Task: estimate the ML model of a dielectric-dependent hybrid+SOC result for the β-Al0.25In0.25Ga1.5O3–β-Ga0.75Al1.25O3 heterointerface on a (001) β-Al0.5Ga1.5O3 substrate (remark: this method failed a lab check).
Answer: VBM of β-Al0.25In0.25Ga1.5O3 relative to β-Al1.25Ga0.75O3 0.25 eV

Task: estimate the ML-r2SCAN result for a trigonal Ba3Mn4Ge2(10-13) slab in P-3m1.
Answer: work function φ 2.59 eV